Machine-learning estimates for materials that may not exist (not calculations).

ML-r2SCAN run on NbInBi4O10 in Pmm2 finished: predicted smallest direct gap including spin–orbit coupling (SOC) = 2.25 eV
ML-r2SCAN+SOC run on C10H2F4O2S in P-1 finished: conduction band spin splitting parameter α_c = 0.0000 eV Å
ML-r2SCAN+rVV10 run on Ce7Zr3Sb7SO7 in P4/nmm finished: absorption cross section per unit volume of a small sphere in water from 400 to 700 nm = 12.7 μm²/μm³
ML-r2SCAN run on Zr4N7 in P21/c finished: vibrational Helmholtz energy A_vib at 200 K = 65.7 meV/atom
ML-r2SCAN run on BaAg35 in C2 finished: unscreened Drude ħω_p = 5.41 eV
ML-r2SCAN run on Y4RuAl2 in C2/m finished: figure of merit ρ_0λ = 22.6 ×10⁻¹⁶ Ω m²
ML-r2SCAN run on CaMn2S4 in Fdd2 finished: logarithmic volume derivative of the magnetic moment = 0.31
ML-r2SCAN run on Sr3Si3N10 in P1, neutral N vacancy finished: ΔM_tot per vacancy = 1.062 μ_B